Estimates, from a fitted model

For each compound: ML-estimated bandgap [eV]; ML-estimated atomic volume [Å³]; ML-estimated melting temperature T_m [K]; ML-estimated formation enthalpy [eV atom⁻¹]
Rb2AgBiBr1.1I4.9: 1.95 40.8 760 -0.98
AgYTe2O6: 3.39 15.44 1200 -1.74
Tm1.88Gd0.12O3: 5.52 14.49 2600 -3.93
SnSr2Te2S2: 1.30 30.6 1300 -1.39
Zn0.55Mn0.45Ga2Se4: 2.43 24.4 1300 -0.81
Eu2Nd2CCl4O4: 2.36 18.65 1400 -2.97
Zn0.89Cd0.11S: 3.37 20.4 1700 -1.01
LaSe0.13S1.87: 2.36 23.6 1800 -2.12
Al4GeSe7: 2.90 25.1 1300 -0.95
GdBSiSe5: 2.24 23.1 1200 -0.95
Al0.12Ga0.38In0.5As0.06P0.94 (F-43m): 1.97 22.9 1300 -0.45
BiV2GdS8: 0.98 22.0 1200 -1.02
CsCeGeS4: 2.71 28.2 1400 -1.57
CaAsO3F: 5.40 13.48 1300 -2.57
GdPSe: 0.99 21.8 1800 -1.58
Co0.96Zn0.04Cl2: 3.85 21.3 850 -1.08